Neural-network predictions for possibly hypothetical materials (not calculations)

- Cd1 K2 O2 in Pbcn: ML-DFT-r2SCAN strongest infrared line's intensity 444 km/mol
- C2 Li1 O6 Yb1 in C2/c: ML-DFT-r2SCAN strongest infrared line's intensity 2992 km/mol
- HgMg4Te5 in P3m1: ML-r²SCAN+rVV10 and r²SCAN strongest infrared line's intensity 887 km/mol
- As3 O8 Sr1 in C2/m: ML-r²SCAN+U and HSE06 strongest infrared line's intensity 1453 km/mol
- lithium aluminum nitride in Ia3̄: ML-DFT-r2SCAN strongest infrared line's intensity 1473 km/mol
- Ba3 Bi1 Cs1 O6 in R3̄: ML-DFT-r2SCAN strongest infrared line's intensity 1775 km/mol
- Al2 Ca2 Cd1 Fe4 O12 in C2/c: ML-r²SCAN+U and HSE06 strongest infrared line's intensity 1935 km/mol
- Sb2XeF16 in P-1: ML-DFT-r2SCAN strongest infrared line's intensity 507 km/mol
- Fe4 O13 Sr6 in Cmmm: ML-r²SCAN+U and HSE06 strongest infrared line's intensity 3815 km/mol
- Se5 Sr2 Y2 in Pnnm: ML-r²SCAN and HSE06 strongest infrared line's intensity 539 km/mol
- GdSeI in Pmmn: ML-r²SCAN+rVV10 and HSE06 strongest infrared line's intensity 306 km/mol
- monoclinic gadolinium oxyorthosilicate: ML-r²SCAN+rVV10 and r²SCAN strongest infrared line's intensity 759 km/mol
- BaCaO2 in P3121: ML-DFT-r2SCAN strongest infrared line's intensity 615 km/mol
- Ba1 Bi2 Mn1 S5 in I4/mcm: ML-r²SCAN and HSE06 strongest infrared line's intensity 1689 km/mol
- GaNb3(PO4)6 in R3: ML-DFT-r2SCAN strongest infrared line's intensity 11072 km/mol
- Bi8S9O3 in P63mc: ML-r²SCAN+rVV10 and r²SCAN strongest infrared line's intensity 6064 km/mol
- Ba1 Ga4 O7 in C2/c: ML-DFT-r2SCAN strongest infrared line's intensity 1102 km/mol
- ZnMo3O10 in P21/c: ML-DFT-r2SCAN strongest infrared line's intensity 3338 km/mol
- Nb6 Ni1 O24 W3 in P1: ML-r²SCAN+U and HSE06 strongest infrared line's intensity 6639 km/mol
- K1 Li2 O9 Pa3 in Cm: ML-DFT-r2SCAN strongest infrared line's intensity 2419 km/mol
- Ba2 Cu1 Mn2 O12 Y5 in P1: ML-r²SCAN+U and HSE06 strongest infrared line's intensity 1975 km/mol
- C1 F1 Fr1 Mg1 O3 in P6̄2m: ML-DFT-r2SCAN strongest infrared line's intensity 2372 km/mol
- Rb3V3O8 in P-3m1: ML-r²SCAN+U and HSE06 strongest infrared line's intensity 6411 km/mol
- ZnHfN2 in P3m1: ML-DFT-r2SCAN strongest infrared line's intensity 3349 km/mol